Machine-learning estimates, not calculations

| Crystal | Case | Theory | Pairing energy for Fermi level in the middle of the gap (positive means attraction) [eV] |
|---|---|---|---|
| 2H-WS₂ | Ga–Re complex (Ga_W–Re_W) | ML-estimated HSE06 | 1.09 |